Estimates for ideal, clean interfaces

## WP2(021)/TbHg(100) interface
estimated r2SCAN+rVV10 results
work of separation: 3.5 J m-2

## TaP(101)/K2S3(110) interface
estimated r2SCAN+rVV10 results
remark: this method failed a lab check: work of separation
work of separation: 0.9 J m-2

## Ni(111)/Ta2B(101) interface
estimated r2SCAN+rVV10 results
remark: this method has passed no lab check, and failed one on pairs that react
work of separation: 4.6 J m-2

## Ba(110)/graphite-type C(0001) interface
estimated r2SCAN+rVV10 results
remark: this method failed its lab check
work of separation: 0.7 J m-2

## Pd13Te3(100)/cubic GaN(100) interface
estimated r2SCAN+rVV10 results
remark: this method failed a lab check: work of separation
work of separation: 3.7 J m-2

## P63/mmc Ta3AlC2(0001) on P63/mmc LaSeF(10-12)
estimated r2SCAN+rVV10 results
remark: this method failed a lab check: work of separation
work of separation: 1.9 J m-2

## Ca(111)/Pd2Si(10−11) interface
estimated r2SCAN+rVV10 results
remark: this method has passed no lab check, and failed one on pairs that react
work of separation: 2.6 J m-2

## Fm-3m Al(100) on Fd-3m YIr2(100)
estimated r2SCAN+rVV10 results
work of separation: 4.1 J m-2

## AcH2(110)/InGaP2(112) [zincblende (110)] interface
estimated r2SCAN+rVV10 results
remark: this method failed a lab check: work of separation
work of separation: 1.6 J m-2

## Fm-3m Na2O(111) on R-3m NaHoS2(0001)
estimated r2SCAN+rVV10 results
work of separation: 0.9 J m-2

## Sr(111)/Sn-terminated Zr2SnC(0001) interface
estimated r2SCAN+rVV10 results
remark: this method has passed no lab check, and failed one on pairs that react
work of separation: 2.1 J m-2

## TaBO4(110)/monoclinic ZrO2(110) interface
estimated r2SCAN+rVV10 results
work of separation: 1.5 J m-2

## Ta4AlC3(0001)/SrAs(10-10) interface
estimated r2SCAN+rVV10 results
remark: this method failed a lab check: work of separation
work of separation: 2.4 J m-2

## Ir2Si(001)/AlB2-type YSi2(10-11) interface
estimated r2SCAN+rVV10 results
work of separation: 3.7 J m-2

## Sc(0001)/MoC(10−10) interface
estimated r2SCAN+rVV10 results
remark: this method has passed no lab check, and failed one on pairs that react
work of separation: 5.3 J m-2

## NbPd3(001)/Ba2CaWO6(110) interface
estimated r2SCAN+rVV10 results
remark: this method failed a lab check: work of separation
work of separation: 1.9 J m-2